Calculated results with some random noise added

Within approximate hybrid DFT (HSE06), In on Ga's site next to Li on Ga's site in wurtzite GaN [P63mc] is found to have a (-1/0) level relative to the valence band maximum of 1.62 eV.

N on O's site next to N on O's site in ZrSiO4 [I41/amd] was studied in approximate hybrid DFT (HSE06), where its E_bind (neutral pair from neutral constituents, positive means attraction) equals 1.4 eV.

The nitrogen–nitrogen complex (N_i–N_i) in 4H-silicon carbide [#186] was studied in approximate hybrid DFT (HSE06) (remark: the host may rearrange around N_i–N_i(+2)), where its (0/+2) level relative to the valence band maximum equals 1.71 eV.

Within approximate hybrid DFT (HSE06), C on N's site next to Ge on Si's site in β-Si3N4 [P63/m] is found to have an E_bind (neutral pair from neutral constituents, positive means attraction) of 0.05 eV.

F on O's site next to Hf on Al's site in alpha-Al2O3 [R-3c] was studied in approximate hybrid DFT (HSE06), where its (-2/-1) level relative to the valence band maximum equals 7.58 eV.

Within approximate hybrid DFT (HSE06), As on Si's site next to a vacancy of Ge in zinc-blende SiGe [F-43m] (an ordered alloy) (remark: As_Si–v_Ge(-2) can rearrange into a lower defect; v_Ge(-3) can rearrange into a lower defect) is found to have an E_bind (Fermi level at the conduction band minimum, positive means attraction) of 1.54 eV.

The fluorine–silicon complex (F_O–Si_Ge) in hexagonal germanium dioxide was studied in approximate hybrid DFT (HSE06) (remark: F_O–Si_Ge(-1) has rearranged away from the named sites), where its E_bind (F_O^-1 + Si_Ge^0 -> (F_O-Si_Ge)^-1, positive means attraction) equals -0.41 eV.

P on S's site next to Ta on Mo's site in 2H-MoS2 [P63/mmc] was studied in approximate hybrid DFT (HSE06), where its E_bind (Fermi level at the conduction band minimum, positive means attraction) equals -0.68 eV.

Cobalt diffusing interstitially in polar orthorhombic hafnium oxide [#29] (net charge 0, unpaired electrons: 1) was studied in approximate DFT (r2SCAN), where its migration energy barrier along the [0 0 1] direction equals 1.55 eV.

Within approximate hybrid DFT (HSE06), the phosphorus–zinc complex (P_Si–Zn_Si) in diamond cubic silicon [#227] is found to have an E_bind (Fermi level in the middle of the gap, positive means attraction) of 1.21 eV.

Within approximate DFT (r2SCAN), hafnium diffusing interstitially in zinc-blende ZnSe [#216] (net charge +4) (remark: In r2SCAN a form with the displaced host atom further from the guest, or the host further rearranged, lies up to 0.1 eV below the lowest compact form) is found to have an E_m (3D) of 0.89 eV.

B on Mg's site next to Na on Mg's site in MgO [Fm-3m] was studied in approximate hybrid DFT (HSE06), where its E_bind (B_Mg^+1 + Na_Mg^-1 -> (B_Mg-Na_Mg)^0, positive means attraction) equals 0.58 eV.

Ge on Ga's site next to N on O's site in β-Ga2O3 [C2/m] was studied in approximate hybrid DFT (HSE06) (remark: Ge_Ga–N_O(+5) is lower with its parts further apart; Ge_Ga–N_O(+5) may not be converged), where its E_bind (Ge_Ga^+1 + N_O^+4 -> (Ge_Ga-N_O)^+5, positive means attraction) equals -1.41 eV.

Within approximate hybrid DFT (HSE06), Cl on O's site next to N on O's site in wurtzite ZnO [P63mc] is found to have an E_bind (neutral pair from neutral constituents, positive means attraction) of 1.77 eV.

Within approximate DFT (r2SCAN), sodium diffusing interstitially in ordered crystalline IGZO [#10] (singly positive) is found to have a migration energy barrier along the [0 1 0] direction of 1.09 eV.

Within approximate hybrid DFT (HSE06), B on C's site next to Si on C's site in C [Fd-3m] is found to have an E_bind (neutral pair from neutral constituents, positive means attraction) of 0.71 eV.